Predictions of a model fitted to DFT for materials that may not exist.

| Formula | Functional | Remark | E_form [eV atom⁻¹] |
|---|---|---|---|
| a-C19H44Y37 (mass density 2.045 g cm⁻³) | ML-r²SCAN+rVV10 | a learned potential made the glass | -0.62 |
| a-Zn0.6Bi0.19Ti0.15Ba0.06O1.245 | ML-r²SCAN+rVV10 | a learned potential made the glass | -1.93 |
| a-As20Mg7Te73 | ML-r²SCAN+rVV10 | a learned potential made the glass | 0.03 |
| Si$_{0.46}$Zn$_{0.33}$Y$_{0.21}$O$_x$ glass | ML-r²SCAN+rVV10 | a learned potential made the glass | -2.81 |
| amorphous Nb10Si36Zr54 alloy | ML-DFT-r2SCAN | a learned potential made the glass | -0.56 |
| amorphous B31Co60Ni9 alloy | ML-DFT-r2SCAN | a learned potential made the glass | -0.02 |
| a-As35Ge4Se61 | ML-r²SCAN+rVV10 | a learned potential made the glass | -0.05 |
| amorphous P6Se71Sb23 | ML-r²SCAN+rVV10 | a learned potential made the glass | -0.06 |
| amorphous In64Ge16W10Si10 oxide | ML-r²SCAN+rVV10 | a learned potential made the glass | -1.97 |
| a-Si0.59B0.23Al0.18OxNy (N/(N+O) = 0.5) | ML-r²SCAN+rVV10 | a learned potential made the glass | -1.90 |
| a-P21S19Se10Te50 | ML-r²SCAN+rVV10 | a learned potential made the glass | 0.07 |
| a-Al0.35Hf0.26Si0.21Zr0.18O1.825 | ML-r²SCAN+rVV10 | a learned potential made the glass | -3.37 |
| a-Ti0.55Nb0.25Ta0.2O2.225 | ML-r²SCAN+rVV10 | a learned potential made the glass | -3.12 |
| a-Si0.55N0.45 (mass density 2.321 g cm⁻³) | ML-r²SCAN+rVV10 | a learned potential made the glass | -0.67 |
| a-Sn0.4Ti0.33Ge0.27O2 | ML-r²SCAN+rVV10 | a learned potential made the glass | -2.22 |
| a-In0.75Si0.13Mg0.12O1.505 | ML-r²SCAN+rVV10 | a learned potential made the glass | -2.07 |
| a-Si0.59C0.3H0.11 (mass density 2.586 g cm⁻³) | ML-r²SCAN+rVV10 | a learned potential made the glass | 0.18 |
| a-Zn0.36In0.33Al0.17Sn0.14O1.39 | ML-r²SCAN+rVV10 | a learned potential made the glass | -1.96 |
| a-Hf32N7Ta61 | ML-DFT-r2SCAN | a learned potential made the glass | -0.05 |
| a-Zr0.43Bi0.32Ti0.25O1.84 | ML-r²SCAN+rVV10 | a learned potential made the glass | -2.91 |
| amorphous Si91Mg9 oxynitride with 25% N | ML-r²SCAN+rVV10 | a learned potential made the glass | -2.41 |
| a-Sr0.43Si0.4Al0.17OxNy (N/(N+O) = 0.09) | ML-r²SCAN+rVV10 | a learned potential made the glass | -3.05 |
| a-Al0.73B0.27OxNy (N/(N+O) = 0.36) | ML-r²SCAN+rVV10 | a learned potential made the glass | -2.33 |
| amorphous Ni59W21Si15Ge5 oxide | ML-r²SCAN+rVV10 | a learned potential made the glass | -2.07 |
| a-Te0.58La0.26Si0.16O1.87 | ML-r²SCAN+rVV10 | a learned potential made the glass | -2.07 |
| a-Ge8Sb15Se10Te67 | ML-r²SCAN+rVV10 | a learned potential made the glass | 0.03 |
| a-Sn0.51Ga0.27Zn0.22O1.645 | ML-r²SCAN+rVV10 | a learned potential made the glass | -1.78 |
| amorphous Si54Y41B5 oxide | ML-r²SCAN+rVV10 | a learned potential made the glass | -3.33 |
| amorphous Co80Nb6Zn14 alloy | ML-DFT-r2SCAN | a learned potential made the glass | 0.10 |
| a-As16Ge5S19Se60 | ML-r²SCAN+rVV10 | a learned potential made the glass | 0.01 |
| amorphous Al87Sn13 oxide | ML-r²SCAN+rVV10 | a learned potential made the glass | -2.96 |
| amorphous Ta37La35Ti16W12 oxide | ML-r²SCAN+rVV10 | a learned potential made the glass | -3.26 |